Machine-learning estimates, not calculations

Within ML-r2SCAN+rVV10, a film of Ir (100) on Y3Ge4 (001) is found to have an interfacial work of separation of 4.3 J/m^2. a film of BaPd (010) on K2PtS2 (001) was studied in ML-r2SCAN+rVV10 (remark: this method failed a lab check: work of separation), where its interfacial work of separation equals 0.4 J/m^2. Fm-3m HfN(100) on I4/mmm Sr2TiO4(001) was studied in ML-r2SCAN+rVV10 (remark: this method failed a lab check: work of separation), where its interfacial work of separation equals 1.13 J/m^2. a film of Ni (100) on BAs (110) was studied in ML-r2SCAN+rVV10 (remark: this method failed a lab check: work of separation), where its interfacial work of separation equals 2.96 J/m^2. Within ML-r2SCAN+rVV10, a film of SiTe2 (10-10) on Ti2O (01-11) is found to have an interfacial work of separation of 2.01 J/m^2. Fm-3m HfO2(111) on I4/mmm K2UO4(001) was studied in ML-r2SCAN+rVV10, where its interfacial work of separation equals 0.43 J/m^2. a film of Hf (10-10) on AlN (11-20) was studied in ML-r2SCAN+rVV10 (remark: this method failed a lab check: work of separation), where its interfacial work of separation equals 2.6 J/m^2. Within ML-r2SCAN+rVV10, a film of HoRh (111) on Ru (10-11) is found to have an interfacial work of separation of 4.01 J/m^2. Within ML-r2SCAN+rVV10, a film of TaB2 (0001) on hexagonal CdS (10-10) (remark: this method failed a lab check: work of separation) is found to have an interfacial work of separation of 2.2 J/m^2. Within ML-r2SCAN+rVV10, a film of AuSn (10-11) on Co2FeSi (110) is found to have an interfacial work of separation of 2.37 J/m^2. a film of NiAl (110) on TiO2 (100) [P42/mnm] was studied in ML-r2SCAN+rVV10 (remark: this method failed a lab check: work of separation), where its interfacial work of separation equals 0.8 J/m^2. Within ML-r2SCAN+rVV10, R-3m Ba2PCl(0001) on Fm-3m ZrO2(111) is found to have an interfacial work of separation of 0.43 J/m^2.